Properties predicted by machine learning for possibly hypothetical materials (not first-principles results).

* K3Ni2O4 (space group #194): ML-DFT-HSE06 predicted electronic band gap 1.95 eV
* BaMgFeIO3 (space group P-1): ML-DFT-HSE06 predicted electronic band gap 3.37 eV
* Bi4PoTe4Se (space group #6): ML-DFT-HSE06 predicted electronic band gap 0.55 eV
* Li7Nb8O24 (space group #1): ML-DFT-HSE06 predicted electronic band gap 2.04 eV
* CsZnF3 (space group #62): ML-HSE06+D3 predicted electronic band gap 6.87 eV
* CaTa4O11 (space group R3): ML-DFT-HSE06 predicted electronic band gap 5.00 eV
* Li2SrO2 (space group #62): ML-DFT-HSE06 predicted electronic band gap 5.60 eV
* NaI·H2O (space group Pmma): ML-DFT-HSE06 predicted electronic band gap 4.83 eV